Sc8Te [I4/mmm] was studied in ML-r2SCAN, where its reflectance at 633 nm equals 53 %.
Within ML-r2SCAN, Ca3Y2Ti3O12 [Ia-3d] is found to have a phonon cutoff frequency of 840 cm^-1.
Ta2Nb14AlZn7Ga8 [P-31m] was studied in ML-r2SCAN, where its S-wave velocity VS equals 3.0 km s⁻¹.
Y7AlO12 [C2/c] was studied in ML-r2SCAN, where its electron polaron effective mass equals 0.8 mₑ.
Rb2Au4S7 [P-1] was studied in ML-r2SCAN+rVV10 shifted to the HSE06 gap, where its optical anisotropy Δn (589 nm) equals 1.0.
Within ML-r2SCAN, Nb2RuIrSn2 [Pm] is found to have a spin-orbit-corrected formation energy per atom of -0.5 eV/atom.
KMnP [C2/m] was studied in ML-r2SCAN, where its splitting of the top two valence bands equals 0.12 eV.
Rb2LaUTe4 [P2/m] was studied in ML-r2SCAN+rVV10, where its energy separation to the next conduction band of the same spin equals 0.1 eV.